formula  space group  case  theory  remark  result
Rb3Bi(AsO4)2  Pm  (0 1 0)-oriented surface  ML-r2SCAN meta-GGA  -  surface energy 0.39 J/m²
amorphous Zn$_{0.78}$Zr$_{0.21}$Mg$_{0.01}$O$_x$  -  -  ML-r2SCAN+rVV10  a learned potential made the glass  formation energy -2.13 eV/atom
amorphous Ga35Sb10Se26S29  -  -  ML-r2SCAN+rVV10  a learned potential made the glass  formation energy -0.54 eV/atom
amorphous Si72Na28 oxide  -  -  ML-r2SCAN+rVV10  a learned potential made the glass  formation energy -2.85 eV/atom
La12Y6Si11  R3m  (01-12)-oriented surface  ML-r2SCAN meta-GGA  -  surface energy 0.99 J/m²
P63/m Ti3Se4(10-10) on Fm-3m PbSe(110), fit 2  -  -  ML-r2SCAN+rVV10 with HSE06 band edges  this method failed a lab check  electron barrier -0.43 eV
Bi4HgSe7  C2/m  at T = 300 K  ML-r2SCAN+rVV10  -  isotopically pure lattice thermal conductivity 0.76 W/(m K)
Sr3Sc2As4  C2/c  (110) surface  ML-r2SCAN+rVV10  -  surface energy 0.84 J/m²